Estimated by a model fitted to DFT

When a complex of Si at an interstitial site and one Na atom in an interstitial position at nearest-neighbour separation in silicon is calculated with surrogate HSE06 (remark: shallow levels aren't counted), the 0/-1 thermodynamic level (from VBM) is 0.93 eV.